Rough figures, taken from calculations and perturbed at random.

Approximate DFT-r2SCAN | interstitial tungsten (Wᵢ) diffusion in ordered crystalline InGaZnO₄ (P2/m, +4 charge state) (remark: In r2SCAN a form with the displaced host atom further from the guest, or the host further rearranged, lies up to 0.8 eV below the lowest compact form) | upper-bound estimate of the (0 0 1) in-plane migration energy barrier | 1.5 eV
The predicted Em (3D, upper bound) for interstitial silver (Agᵢ) diffusion in rhombohedral LiTaO₃ (R3c, +2 charge state, unpaired electrons: 1), using approximate DFT-r2SCAN, is 1.93 eV.
The approximate DFT-r2SCAN prediction for the Em (3D, upper bound) of interstitial palladium (Pdᵢ) diffusion in α-quartz GeO₂ (P3₁21, +2 charge state) is about 1.51 eV.
The approximate DFT-r2SCAN prediction for the Em (3D, upper bound) of interstitial sulfur (Sᵢ) diffusion in α-quartz GeO₂ (P3₁21, neutral) is about 0.97 eV.
The approximate DFT-r2SCAN result for the Em (3D, upper bound) of oxygen-vacancy-assisted migration of oxygen-site sulfur in hexagonal La₂O₃ (P3̄m1, neutral) (remark: At the highest saddle the closed shell isn't the lowest electronic state; In r2SCAN a state with 2 unpaired electrons is lower at the lowest form or the saddle, and no path was calculated in it) is 3.22 eV.
The upper-bound estimate of the (1 0 0) in-plane migration energy barrier obtained with approximate DFT-r2SCAN for Hf migration by the interstitial mechanism in Al2O3 (C2/m, θ-phase, charge +4) (remark: The lowest form distorts the whole of the smaller supercell, so paths through it had only the larger one's lighter search; In r2SCAN a form with the displaced host atom further from the guest, or the host further rearranged, lies up to 0.3 eV below the lowest compact form) is about 3.1 eV.
The approximate DFT-r2SCAN number for the upper-bound estimate of the (1 0 0) in-plane migration energy barrier of zirconium-vacancy-assisted migration of zirconium-site hafnium in monoclinic ZrO₂ (P2₁/c, -4 charge state) is about 2.9 eV.
When vanadium migration by the interstitial mechanism in SnO2 (P42/mnm, rutile, charge +4, unpaired electrons: 1) is treated with approximate DFT-r2SCAN, the Em (3D, upper bound) is 1.20 eV.
In this work, the Em (3D, upper bound) for Mo migration by the interstitial mechanism in TiO2 (P42/mnm, rutile, charge +6) (remark: r2SCAN's barrier changed by +0.97 eV from the smaller supercell to the larger, so it may not be converged in the cell's size) at the approximate DFT-r2SCAN level is about 1.23 eV.
If you need the Em (3D, upper bound) for C migration by the vacancy mechanism in BeO (P63mc, wurtzite, on O's site, paired with a vacancy of O, charge -2) (remark: At the highest saddle the closed shell isn't the lowest electronic state), approximate DFT-r2SCAN gives 6.18 eV.
Q: What is the approximate DFT-r2SCAN upper-bound estimate of the (0 1 0) in-plane migration energy barrier for interstitial titanium (Tiᵢ) diffusion in polar orthorhombic HfO₂ (Pca2₁, +2 charge state, unpaired electrons: 2) (remark: r2SCAN's barrier changed by +0.40 eV from the smaller supercell to the larger, so it may not be converged in the cell's size; If the spin changes on the way, to 0 unpaired electrons, the barrier in r2SCAN could be as low as 2.57 eV)? A: 3.1 eV.
The approximate DFT-r2SCAN data give the Em (3D, upper bound) for interstitial iron (Feᵢ) diffusion in rhombohedral LaAlO₃ (R3̄c, +3 charge state, unpaired electrons: 3) as about 2.37 eV.
Our approximate DFT-r2SCAN estimate of the Em (3D, upper bound) for Be migration by the vacancy mechanism in Ga2O3 (C2/m, β-phase, on Ga's site, paired with a vacancy of Ga, charge -4) (remark: The guest and the vacancy have formal charges of one sign, so they may repel, and be kept together only by the definition) is about 1.60 eV.
The predicted Em (3D, upper bound) for interstitial cobalt (Coᵢ) diffusion in polar orthorhombic HfO₂ (Pca2₁, +3 charge state) (remark: At the highest saddle the closed shell isn't the lowest electronic state; If the spin changes on the way, to 4 unpaired electrons, the barrier in r2SCAN could be as low as 2.86 eV; If the spin changes on the way, to 4 unpaired electrons, the barrier in HSE06 could be as low as 2.84 eV; If the spin changes on the way, to 2 unpaired electrons, the barrier in r2SCAN in the smaller cell could be as low as 3.11 eV), using approximate DFT-r2SCAN, is 4.52 eV.
